compound  symmetry  case  method  remark  result
CaIr(AlO3)2  #148  -  ML-DFT-r2SCAN  -  incompressibility 144 GPa
Sc6GeSe5  #47  -  ML-DFT-HSE06  -  predicted electronic band gap 0.0 eV
TlBiS2(0001) grown on CaF2(111), fit 3  -  -  ML-r2SCAN+rVV10  this method failed a lab check  interface separation energy 0.2 J m⁻²
LaNbAl  #63  -  ML-DFT-r2SCAN  -  predicted electronic band gap 0.0 eV
Ca3Be3Nb2Al2O14  #9  -  ML-DFT-r2SCAN  -  rigidity modulus 84 GPa
Pt(111) grown on Mg2Sn(110)  -  -  ML-r2SCAN+rVV10  this method failed a lab check  interface separation energy 3.1 J m⁻²
ZnSnAs2(110)/ZnSe(110) interface  -  -  ML-r2SCAN+rVV10 with HSE06 band edges  -  valence band offset (ZnSnAs2 relative to ZnSe) 1.0 eV
NbMnGe/AlN(0001)  -  -  ML-DFT-r2SCAN  -  interface energy per unit area 2.8 J m⁻²
Sc16O15  R-3m  -  ML-DFT-r2SCAN  -  rigidity modulus 98 GPa
HfZrAl2C2N2  #166  -  ML-DFT-r2SCAN  -  total (electronic + ionic) dielectric constant 38
amorphous Ba0.56Te0.26Nb0.18O1.53  -  -  ML-r2SCAN+rVV10  a learned potential made the glass  Young's modulus 38 GPa
Ca3LaO4  #166  -  ML-DFT-r2SCAN  without LO-TO splitting  maximum zone-center phonon frequency (no LO-TO splitting) 482 cm^-1
amorphous Zn0.58Al0.42O1.21  -  -  ML-r2SCAN+rVV10  a learned potential made the glass  formation energy per atom -2.3 eV/atom
Re(0001)/Hf-terminated orthorhombic perovskite-structured SrHfO3(010) stack  -  -  ML-r2SCAN+rVV10 with HSE06 band edges  -  Schottky barrier Φ_n 2.4 eV
In6Cu3P3S2O4  #1  -  ML-DFT-HSE06  -  high-frequency relative permittivity 7.5
CaCuO2  #63  oxygen vacancy diffusion, ion charge: -2, path: the easiest  ML-r2SCAN on a learned potential's paths  -  E_m 1.0 eV
Ni3Sn2Sb  #191  interchange of one Ni atom and one Sn atom, charge: 0  ML-DFT-r2SCAN  -  ΔE for site exchange of a nearby atom pair 2.7 eV
BaMo2O4(AsO4)2  #14  -  ML-DFT-r2SCAN  -  predicted electronic band gap 3.3 eV
ScNbO4  #13  neutral niobium vacancy (VNb), Nb-rich chemical potentials  ML-DFT-r2SCAN  -  ΔE_f 15.2 eV
AgMgInSe3  #8  -  ML-DFT-r2SCAN  -  predicted electronic band gap 0.7 eV
amorphous Ge0.49Hf0.41Y0.1O1.95  -  -  ML-r2SCAN with HSE06's shift  a learned potential made the glass; this method failed a lab check  predicted optical band gap E_g from the Tauc plot 5.0 eV
Mg3WN4  #31  chromium atom occupying a magnesium lattice site (CrMg)  ML-DFT-HSE06  further charges may be stable  donor level (+/0) above E_v 2.5 eV
Zr2Cr3Ir  #194  -  ML-DFT-r2SCAN  -  predicted electronic band gap 0.0 eV
PdCu/Ge(111)  -  -  ML-r2SCAN with HSE06 band edges  this method failed a lab check  Schottky barrier Φ_n 0.6 eV